These calculated values have been blurred a little, so none is exact

Calculations on the Mg_Hf-Ta_Hf complex in ferroelectric orthorhombic HfO2 with approximate HSE06 yield a pair binding energy at total charge -2 of -0.15 eV.